Estimates, from a fitted model

Columns: ML-estimated band gap [eV]; ML-estimated Debye temperature [kelvin]; ML-estimated heat of formation [eV/atom]; ML-estimated highest phonon frequency [wavenumbers]
Na<sub>6</sub>Eu<sub>2</sub>SiSn<sub>2</sub>Se<sub>11</sub> | 1.99 190 -1.23 353
K<sub>1.9</sub>Rb<sub>0.1</sub>Hg<sub>3</sub>Sn<sub>2</sub>S<sub>8</sub> | 2.45 160 -0.65 382
HfTaN<sub>3</sub> | 1.70 470 -1.47 803
KBi<sub>0.8</sub>Ir<sub>0.2</sub>O<sub>2</sub> | 1.62 230 -1.44 619
KAuBr<sub>3</sub> | 1.49 120 -0.92 231
ZrDy<sub>2</sub>S<sub>5</sub> | 1.58 320 -2.13 375
BeSnP<sub>2</sub> | 1.63 440 -0.28 592
KV<sub>1.8</sub>P<sub>0.2</sub>I<sub>3</sub>O<sub>13</sub> | 2.32 270 -1.23 1009